At the ML-r2SCAN level, Ag and Sb on each other's sites in TbAgSb2 in Pnma (charge: 0) shows an energy to exchange two nearby atoms of 2.0 eV.

At the ML-r2SCAN level, Al and Hf on each other's sites in Hf3AlC2 in P63/mmc (charge: 0) shows an energy to exchange two nearby atoms of 3.6 eV.

According to ML-r2SCAN, one indium and one lithium atom with their lattice sites swapped in LiInSnO$_4$ in P4$_1$22 (charge: 0) has an energy to exchange two nearby atoms of 0.9 eV.

At the ML-r2SCAN level, one manganese and one tantalum atom with their lattice sites swapped in MnTa$_2$O$_6$ in C2/c (charge: 0) shows an energy to exchange two nearby atoms of 1.5 eV.

At the ML-r2SCAN level, one hafnium and one scandium atom with their lattice sites swapped in ScHf$_3$ in R-3m (charge: 0) shows an energy to exchange two nearby atoms of 0.3 eV.

According to ML-r2SCAN, one palladium and one copper atom with their lattice sites swapped in NiPd$_2$Cu$_2$ in I4/mmm (charge: 0) has an energy to exchange two nearby atoms of 0.3 eV.

At the ML-r2SCAN level, one potassium and one germanium atom with their lattice sites swapped in KGeAs in P6$_3$mc (charge: 0) shows an energy to exchange two nearby atoms of 2.4 eV.

According to ML-r2SCAN, one boron and one cobalt atom with their lattice sites swapped in BiCo$_3$B$_4$ in P6$_3$/m (charge: 0) has an energy to exchange two nearby atoms of 3.0 eV.